* RbTmS₂(101̄4) with a MoP(0001) overlayer, coincidence cell 2: ML-r²SCAN+rVV10 (remark: this method failed a lab check) interface separation energy 1.42 J m⁻²